A fitted model's guesses for possibly hypothetical materials.

At the ML-r²SCAN level, Li3GdSiO5 (Pna21) (at 300 K) shows a median free path (heat carriers) of 57 nm.
According to ML-r²SCAN, Y2Mn4Al3C3 (C2/c) has a widest phonon gap of 126 cm-1.
According to ML-r²SCAN, La2Pd6P (R-3m) has a sunlight absorbed by an opaque piece of 49.0 %.
According to ML-HSE06, Li7Ti7TlP7Au3S30 (P-1) has a predicted least direct gap of 2.04 eV.